Machine-learning estimates, not calculations

crystal  space group  system  method  result
Co  P63/mmc  substitutional As on the Co sublattice diffusing with a Co vacancy, hcp  ML-estimated r2SCAN  energy barrier for diffusion (excluding formation) 0.79 eV
AlN  P63mc  +4 state of interstitial C, wurtzite  ML-estimated r2SCAN  migration barrier 1.96 eV
rutile TiO2  -  As on interstitial sites in charge state -1  ML-HSE06  kinetic barrier to long-range diffusion 0.8 eV
Cu2O  -  interstitial N carrying total charge +1, cuprite  surrogate r2SCAN  rate-limiting migration barrier 0.94 eV
MgO  -  0 state of Te on interstitial sites, rock-salt  surrogate r2SCAN  diffusion barrier 0.93 eV
HfSiO4  I41/amd  +3 state of Pd(i), zircon-type  ML-estimated r2SCAN  energy barrier for diffusion (excluding formation) 0.98 eV
orthorhombic Si2N2O  -  interstitial Sn atom carrying total charge +2  estimated HSE06  migration barrier 0.89 eV
litharge-type SnO  -  diffusing Mn interstitials [+1]  ML-predicted HSE06  rate-limiting migration barrier 0.57 eV
rock-salt TiC  -  P on the C site paired with a C vacancy  surrogate r2SCAN  activation energy for migration 4.42 eV
GaN  -  Ti(i) in charge state +1, wurtzite  ML-r2SCAN  migration barrier 1.7 eV
Sc2O3  Ia-3  As on interstitial sites [-1], bixbyite  ML-predicted r2SCAN  migration barrier 1.27 eV
zinc-blende InP  -  Nb interstitial with charge +3  ML-predicted HSE06  migration enthalpy 1.7 eV